# Neural-network predictions for known or invented materials (not first-principles results)

ML-r2SCAN meta-GGA run on amorphous Te52Sc48 oxynitride with 34% N (remark: a learned potential made the glass) finished: formation energy = -1.77 eV per atom
ML-HSE06 hybrid DFT run on NaSbTeS (R3m) finished: predicted bandgap energy = 1.41 eV
an ML model of the study of adsorption in HSE06+D4 (starting from r2SCAN+rVV10's structures) run on Ni3 Se2 Te1 (P3m1, trigonal), (112̄0) face finished: ΔE_ads of S (HSE06-D4) = -0.29 eV
ML-r2SCAN+rVV10 run on Be2CON2 (Cmc21), (110) surface finished: γ_surf = 1.00 J/m²